Estimates only: a machine-learned model predicted what each named method would give, and no value below is a calculation or measurement. Some random noise has been added.

The ML-r2SCAN+rVV10 relaxed work of separation for Sn(100) bonded to Li3PO4(110) (lithiophosphate structure) with a sheet density of 9.5e14 Cr atoms per cm² in between (remark: this method failed a lab check: a work of adhesion's change between two substrates) is 0.80 J/m².
For reference, the ML-r2SCAN segregation energy (minimum dopant energy over interface sites minus its energy within the semiconductor) for an interstitial F atom at the interface between amorphous Hf0.7Ga0.3O1.85 and SiGe3(001) (remark: an idealized interface; a learned potential made the glass) is -0.84 eV.
What does ML-HSE06 give for the binding energy (cost of moving the two defects far apart, all species neutral) of Re at a site normally held by Ge and substitutional Re on the Ge site side by side in SiGe, ordered as zinc blende (the real alloy is random)? 0.53 eV.
Within ML-r2SCAN, the interfacial work of separation for the interface between Pd(111) and delafossite-type PtCoO2(01-12) containing S at a dose of 9.7e14 cm^-2 (remark: not checked against measurements) comes to 0.8 J/m².
Property: work of adhesion (energy per area to part the interface into relaxed surfaces, leaving the impurity where the energy is lower); system: the Ta(110)/Al-ended 211 MAX-type Ti2AlN(0001) interface after the addition of B at an areal density of 2.6 nm^-2 (remark: this method has passed no lab check, and failed one on pairs that react); ML-r2SCAN+rVV10 value: 4.4 J/m2.
What does ML-HSE06 give for the pair dissociation energy (energy needed to split the neutral pair into isolated neutral defects) of a complex of an interstitial Ta atom and a single H atom replacing Ge at nearest-neighbour separation in germanium? 2.35 eV.
We report the ML-r2SCAN segregation energy (minimum dopant energy over interface sites minus its energy within the semiconductor) for B on the Si sublattice sitting between the Yb (fcc) film and the Si(111) surface (remark: an idealized interface) as about -0.9 eV.
Method: ML-r2SCAN+rVV10; property: impurity-modified work of separation; structure: Bi(0001) bonded to Ta-ended 211 MAX-type Ta2AlC(0001) with 8.2 atoms of O per square nanometre in between (remark: this method has passed no lab check, and failed one on pairs that react); value: about 0.7 J/m2.
If you need the neutral-pair binding energy for the first-neighbour pair formed by one Y atom in place of a host Mo atom and In occupying one Mo site in monolayer MoS2, ML-HSE06 gives 1.3 eV.
